# A fitted model's guesses (not calculations)

an ML model of a dielectric-dependent hybrid + SOC run on β-(InₓGa₁₋ₓ)₂O₃ (x = 0.125)–β-(AlₓGa₁₋ₓ)₂O₃ (x = 0.625) heterointerface, (001) orientation, at the in-plane lattice constant of β-Al₁.₂₅Ga₀.₇₅O₃ (remark: this method failed a lab check) finished: electron barrier from the first layer into the second = 1.5 eV
an ML model of a dielectric-dependent hybrid + SOC run on β-AlIn0.5Ga0.5O3/β-Al0.75Ga1.25O3 on β-Al0.25Ga1.75O3(−201) (remark: this method failed a lab check) finished: electron barrier from the first layer into the second = 0.3 eV
an ML model of a dielectric-dependent hybrid + SOC run on LaGa0.75In0.25O3/CaZrO3 on Sr0.5Pb0.5SnO3(001) (remark: this method failed a lab check) finished: electron barrier from the first layer into the second = 0.4 eV
an ML model of a dielectric-dependent hybrid + SOC run on β-AlGaO₃–β-Ga₂O₃ heterointerface, (2̄01) orientation, at the in-plane lattice constant of β-Al₀.₅In₀.₂₅Ga₁.₂₅O₃ (remark: this method failed a lab check) finished: electron barrier from the first layer into the second = -0.8 eV
an ML model of a dielectric-dependent hybrid + SOC run on Sr0.5Pb0.5HfO3/NaTa0.5Sb0.5O3 on Ba0.5Sr0.5TiO3(001) (remark: this method failed a lab check) finished: electron barrier from the first layer into the second = -0.3 eV
an ML model of a dielectric-dependent hybrid + SOC run on KTaO₃–PbSnO₃ heterointerface, (001) orientation, at the in-plane lattice constant of Sr₀.₅Pb₀.₅HfO₃ (remark: this method failed a lab check) finished: electron barrier from the first layer into the second = -0.1 eV
an ML model of a dielectric-dependent hybrid + SOC run on KTaₓNb₁₋ₓO₃ (x = 0.5)–PbTiO₃ heterointerface, (001) orientation, at the in-plane lattice constant of KSbO₃ (remark: this method failed a lab check) finished: electron barrier from the first layer into the second = 0.2 eV
an ML model of a dielectric-dependent hybrid + SOC run on β-Ga₂O₃–β-(AlₓGa₁₋ₓ)₂O₃ (x = 0.125) heterointerface, (001) orientation, at the in-plane lattice constant of β-Al₁.₂₅Ga₀.₇₅O₃ (remark: this method failed a lab check) finished: electron barrier from the first layer into the second = 0.2 eV
an ML model of a dielectric-dependent hybrid + SOC run on SrSnO₃–SrZrₓGe₁₋ₓO₃ (x = 0.5) heterointerface, (001) orientation, at the in-plane lattice constant of SrTiO₃ (remark: this method failed a lab check) finished: electron barrier from the first layer into the second = 2.4 eV
an ML model of a dielectric-dependent hybrid + SOC run on SrTiO3/Ba0.5Sr0.5HfO3 on SrHf0.5Sn0.5O3(001) (remark: this method failed a lab check) finished: electron barrier from the first layer into the second = 2.0 eV
an ML model of a dielectric-dependent hybrid + SOC run on CaₓPb₁₋ₓZrO₃ (x = 0.5)–Sr₀.₅Ca₀.₅Zr₀.₇₅Ti₀.₂₅O₃ heterointerface, (001) orientation, at the in-plane lattice constant of SrTiO₃ (remark: this method failed a lab check) finished: electron barrier from the first layer into the second = -0.9 eV
an ML model of a dielectric-dependent hybrid + SOC run on β-(AlₓGa₁₋ₓ)₂O₃ (x = 0.625)–β-(AlₓY₁₋ₓ)₂O₃ (x = 0.125) heterointerface, (001) orientation, at the in-plane lattice constant of β-In₀.₅Ga₁.₅O₃ (remark: this method failed a lab check) finished: electron barrier from the first layer into the second = 1.0 eV